{"compound": "YCr5", "space_group": "P6/mmm", "system": "(20-21) surface", "method": "ML-r2SCAN meta-GGA", "work function Φ [eV]": 3.6}
{"compound": "BeI·H2O", "space_group": "Cmcm, #63", "system": "I self-interstitial", "method": "ML-DD-RSH-CAM", "remark": "further charges may be stable", "E(+/0) - E_VBM [eV]": 2.4}
{"compound": "NiB8", "space_group": "P-1", "method": "ML-r2SCAN meta-GGA", "shear modulus [GPa]": 152}
{"compound": "C18H16O3", "space_group": "P-1, #2", "system": "(01-1)-oriented surface", "method": "ML-r2SCAN meta-GGA", "surface energy [J/m²]": 0.0}
{"compound": "Cmce P(010) on Fm-3m Mg2Si(111)", "method": "ML-r2SCAN+rVV10 with HSE06 band edges", "valence-band offset (P minus Mg2Si) [eV]": 0.0}
{"compound": "zirconium in titanium at 600 K", "method": "ML-r2SCAN meta-GGA", "Gibbs free energy of grain boundary segregation [eV]": -0.2}
{"compound": "Ni-Cr-Ir compound Ni3Cr2Ir", "space_group": "P-3m1, #164", "method": "ML-DFT (PBEsol)", "formation energy [eV/atom]": 0.0}
{"compound": "amorphous silicon titanium magnesium oxynitride (Ti/(Si+Ti+Mg) = 0.29, Mg/(Si+Ti+Mg) = 0.06, N/(N+O) = 0.2)", "method": "an ML model of a learned potential", "density (d) [g/cm^3]": 2.8}
{"compound": "Mn-In-Au compound MnIn15Au2", "space_group": "P6/mmm, #191", "method": "ML-DFT (PBEsol)", "electron-phonon resistivity at 300 K [μΩ-cm]": 34}
{"compound": "a-Ge0.33Si0.12S0.55", "method": "an ML model of a learned potential", "density (d) [g/cm^3]": 2.8}
{"compound": "bcc Mo (110)/hexagonal BN (0001) Schottky contact", "method": "ML-r2SCAN+rVV10 with HSE06 band edges", "remark": "this method failed a lab check", "Schottky barrier Φn [eV]": 2.2}
{"compound": "V-Pt-Ga compound VPt12Ga3", "space_group": "P4/mmm, #123", "system": "(113)-oriented surface", "method": "ML-r2SCAN meta-GGA", "surface energy [J/m²]": 1.8}
{"compound": "In0.3125Ga0.6875As0.3125Sb0.6875/AlSb on In0.625Al0.375As(001)", "method": "ML-HSE06 + SOC", "remark": "this method failed a lab check", "valence-band offset (In0.3125Ga0.6875As0.3125Sb0.6875 minus AlSb) [eV]": 0.3}
{"compound": "L12 Fe3Ge", "system": "(Fe_Ge + Ge_Fe) defect complex, charge: 0", "method": "ML-r2SCAN meta-GGA", "antisite pair formation energy (nearby sites) [eV]": 1.8}
{"compound": "amorphous Al48B47Hf5 oxynitride with 50% N", "method": "ML-r2SCAN meta-GGA", "remark": "a learned potential made the glass", "dielectric constant κ (static)": 8}
{"compound": "a-Ta0.81Si0.19O2.41", "method": "ML-r2SCAN meta-GGA", "remark": "a learned potential made the glass", "dielectric constant κ (static)": 15}
{"compound": "amorphous SiO2/HfO2 with an oxide layer of 50% Yb and 50% Sr", "method": "ML-r2SCAN meta-GGA", "remark": "a learned potential made the glass; this method failed a lab check; the HfO2 is largely crystalline", "ΔVt [V]": -0.78}
{"compound": "bismuth molybdenum oxide (Bi14MoO24)", "space_group": "P1, #1", "system": "Be interstitial", "method": "an ML model of the study of a defect (r2SCAN, against HSE06's band edges)", "remark": "further charges may be stable", "defect formation energy at mid-gap under the most favorable growth conditions [eV]": 0.5}
{"compound": "Zr2Ni deposited on N-terminated diamond (111)", "method": "ML-r2SCAN with HSE06 band edges", "remark": "this method failed a lab check", "Schottky barrier Φn [eV]": 2.5}
{"compound": "indium iridium oxide (InIrO4)", "space_group": "P21/c, #14", "method": "ML-r2SCAN meta-GGA", "formation energy [eV/atom]": -1.2}
{"compound": "Fm-3m PbF2(110) on R-3m CdCN2(11-20)", "method": "ML-r2SCAN+rVV10 with HSE06 band edges", "valence-band offset (PbF2 minus CdCN2) [eV]": -1.9}
{"compound": "BVO3", "space_group": "Pnma", "method": "ML-r2SCAN+U", "remark": "without LO-TO splitting", "ω_max(Γ) [cm⁻¹]": 1311}
{"compound": "a-Sb0.26B0.37Se0.07S0.3", "method": "ML-r2SCAN+rVV10", "remark": "a learned potential made the glass", "modulus of elasticity [GPa]": 40}
{"compound": "Si4Te", "space_group": "Cmcm", "system": "(010) surface", "method": "ML-r2SCAN+rVV10", "work function Φ [eV]": 4.2}